Output of a DFT surrogate for possibly hypothetical materials

## Pb2HfTiO6 (Cm), (010) surface, from the bulk band edges
ML-DFT (r2SCAN) results
VBM depth below vacuum: 5.87 eV

## tetragonal zinc germanium nitride(1 1 0) (I-42d, #122), from the bulk band edges
ML-hybrid DFT (HSE06) results
VBM depth below vacuum: 6.72 eV

## monoclinic Hg3Al2Se6(1 0 0) (C2, #5), from the bulk band edges
ML-hybrid DFT (HSE06) results
VBM depth below vacuum: 6.29 eV

## orthorhombic AgCd2BS4(0 0 1) (Pmn21, #31), from the bulk band edges
ML-DFT (r2SCAN) results
VBM depth below vacuum: 5.92 eV

## tetragonal Fe2GeO5(1 1 2) (I41/amd, #141), from the bulk band edges
ML-hybrid DFT (HSE06) results
VBM depth below vacuum: 8.15 eV

## TlNiPdF5 (Imma), (121) surface, from the bulk band edges
ML-hybrid DFT (HSE06) results
VBM depth below vacuum: 6.52 eV

## SbPO5 (P212121), (011) surface, from the bulk band edges
ML-hybrid DFT (HSE06) results
VBM depth below vacuum: 9.95 eV

## C30H30N6O4 (P-1), (110) surface, from the bulk band edges
ML-r2SCAN+U results
VBM depth below vacuum: 5.48 eV

## Ba3Ga2Se6 (C2/m), (010) surface, from the bulk band edges
ML-r2SCAN+rVV10 results
VBM depth below vacuum: 4.61 eV

## orthorhombic ZnGa2SiO6(1 0 0) (Aem2, #39), from the bulk band edges
ML-hybrid DFT (HSE06) results
VBM depth below vacuum: 8.59 eV

## monoclinic RaLu2Si2O8(5 3 -1) (C2/c, #15), from the bulk band edges
ML-hybrid DFT (HSE06) results
VBM depth below vacuum: 7.49 eV

## orthorhombic bismuth sulfobromide(1 0 1) (Pnma, #62), from the bulk band edges
ML-hybrid DFT (HSE06) results
VBM depth below vacuum: 7.04 eV

## monoclinic LiMo3O(PO4)3(1 0 0) (P21/m, #11), from the bulk band edges
ML-r2SCAN+U+rVV10 results
VBM depth below vacuum: 5.83 eV

## tetragonal BaCa2Ti2H14(1 0 1) (I4/mmm, #139), from the bulk band edges
ML-hybrid DFT (HSE06) results
VBM depth below vacuum: 5.72 eV

## rhombohedral BaSrCa2S4(11-20) (R3m, #160), from the bulk band edges
ML-r2SCAN+rVV10 results
VBM depth below vacuum: 4.71 eV

## triclinic Sb2XeF16(0 1 0) (P-1, #2), from the bulk band edges
ML-hybrid DFT (HSE06) results
VBM depth below vacuum: 11.62 eV

## monoclinic tin diselenide(1 0 0) (P21/c, #14), from the bulk band edges
ML-hybrid DFT (HSE06) results
VBM depth below vacuum: 6.37 eV

## CaAl12O19 (P63/mmc), (10-10) surface, from the bulk band edges
ML-hybrid DFT (HSE06) results
VBM depth below vacuum: 7.75 eV

## orthorhombic NaVP2S6(0 1 0) (Fdd2, #43), from the bulk band edges
ML-DFT (r2SCAN) results
VBM depth below vacuum: 6.01 eV

## trigonal BeB2N2(01-11) (P3m1, #156), from the bulk band edges
ML-DFT (r2SCAN) results
VBM depth below vacuum: 4.16 eV

## monoclinic Mo2B2O9(1 0 0) (P21/c, #14), from the bulk band edges
ML-DFT (r2SCAN) results
VBM depth below vacuum: 8.69 eV

## rhombohedral SrZn4C3S6O5(10-14) (R-3, #148), from the bulk band edges
ML-DFT (r2SCAN) results
VBM depth below vacuum: 6.25 eV

## hexagonal Mg2TeS(0001) (P63/mmc, #194), from the bulk band edges
ML-r2SCAN+rVV10 results
VBM depth below vacuum: 5.59 eV

## triclinic CuHfF6(1 1 1) (P-1, #2), from the bulk band edges
ML-hybrid DFT (HSE06) results
VBM depth below vacuum: 9.52 eV

## orthorhombic Rb4AuBr3(0 1 0) (Cmmm, #65), from the bulk band edges
ML-r2SCAN+rVV10 results
VBM depth below vacuum: 4.90 eV

## MgCuSO5 (P1), (-112) surface, from the bulk band edges
ML-r2SCAN+U results
VBM depth below vacuum: 7.33 eV

## orthorhombic C4H7AsO2S2(0 1 0) (Fdd2, #43), from the bulk band edges
ML-hybrid DFT (HSE06) results
VBM depth below vacuum: 6.15 eV

## orthorhombic BaCdV2O7(2 1 2) (Pnma, #62), from the bulk band edges
ML-DFT (r2SCAN) results
VBM depth below vacuum: 7.59 eV

## orthorhombic Mg2SnSe4(0 0 1) (Imma, #74), from the bulk band edges
ML-r2SCAN+rVV10 results
VBM depth below vacuum: 6.07 eV

## orthorhombic BaAlIn3O7(1 1 3) (Cmme, #67), from the bulk band edges
ML-DFT (r2SCAN) results
VBM depth below vacuum: 6.38 eV

## SrNi2(PO4)2 (R-3), (01-12) surface, from the bulk band edges
ML-r2SCAN+U results
VBM depth below vacuum: 7.06 eV

## monoclinic SmSnO3Cl(0 0 1) (C2/m, #12), from the bulk band edges
ML-hybrid DFT (HSE06) results
remark: 4f levels left out
VBM depth below vacuum: 8.32 eV